# Learned estimates of DFT results (not calculations)

Calculations on orthorhombic BaLa₄S₆ (barium lanthanum sulfide) (space group Cmcm) with ML-HSE yield a predicted bandgap of 0.00 eV.
With ML-HSE06 + SOC, we obtain for the In₀.₁₂₅Ga₀.₈₇₅As₀.₁₈₇₅Sb₀.₈₁₂₅/Zn₀.₁₂₅Mg₀.₈₇₅S₀.₉₃₇₅Te₀.₀₆₂₅ interface on InP(001) (remark: this method failed a lab check) a valence band offset of In₀.₁₂₅Ga₀.₈₇₅As₀.₁₈₇₅Sb₀.₈₁₂₅ with respect to Zn₀.₁₂₅Mg₀.₈₇₅S₀.₉₃₇₅Te₀.₀₆₂₅ of 2.29 eV.
With ML-r²SCAN, we obtain for orthorhombic Gd₂PaS₅ (gadolinium protactinium sulfide) (space group Pnma) a CBM effective mass of 1.25 m0.
Calculations on bilayer GaTe (space group 194) with ML-r²SCAN+rVV10 (remark: this method failed a lab check) yield a work of separation W_sep of 0.232 J m⁻².